Estimates, from a fitted model

# ML-estimated average atomic volume [Å³/atom]; ML-estimated Debye temperature [K]
C4H8Sc4Te 10.61, 475
SrVGe2O7 13.16, 423
Bi2 O10 Pb4 S1 [P21/c, no. 14] 17.12, 191
Cs3ZnF5 [I4/mcm] 22.0, 182
As2 Co1 Fe1 H1 N1 O9 11.88, 376
Cr2 Li3 Na1 O8 12.51, 423
Lu2TiMnO6 11.65, 429
Br9 H12 O8 Pb8 Ti6 Zn1 [P2/c, no. 13] 18.54, 172
Na2Er2Sc2CdS8 22.0, 292
Na0.4Li0.6O2 [P63/mmc, no. 194] 10.79, 435
Ca12CeB6 28.2, 298
TlH2Pb2I3O11 15.63, 188
CFeH3KN2O10 [P21/c, no. 14] 11.33, 332
Rb2ZrZnSe4 29.9, 177
Na4Mg3F10 11.60, 530
Al1 C3 Cl5 N1 O1 Se1 22.9, 169